Surrogate-model predictions

Compound & Method & Remark & W$_{sep}$ [J/m^2] \\
\hline
orthorhombic Ti$_6$Ge$_5$(010)/tetragonal TlInSe$_2$(110) interface & ML-estimated r2SCAN+rVV10 & this method failed a lab check: work of separation & 1.56 \\
cubic RbCl(100)/cubic Ag$_2$O(110) interface & ML-estimated r2SCAN+rVV10 & - & 0.58 \\
cubic PtIn$_2$(111)/orthorhombic Sb$_2$S$_3$(100) interface & ML-estimated r2SCAN+rVV10 & this method failed a lab check: work of separation & 0.46 \\
rhombohedral CuAlO$_2$(01$\bar{1}$2)/cubic CsCl(110) interface & ML-estimated r2SCAN+rVV10 & - & 0.62 \\
TaN(10$\bar{1}$0) (P$\bar{6}$m2)/tetragonal BaTe$_3$(001) interface & ML-estimated r2SCAN+rVV10 & this method failed a lab check: work of separation & 0.3 \\
cubic Pd(110)/tetragonal BaTiO$_3$(100) interface & ML-estimated r2SCAN+rVV10 & this method failed a lab check: work of separation & 1.76 \\
cubic ScNi$_2$(110)/cubic TiRe(100) interface & ML-estimated r2SCAN+rVV10 & - & 4.97 \\
orthorhombic LaFeO$_3$(100)/tetragonal AlInP$_2$(001) [zincblende (100)] interface & ML-estimated r2SCAN+rVV10 & - & 0.92 \\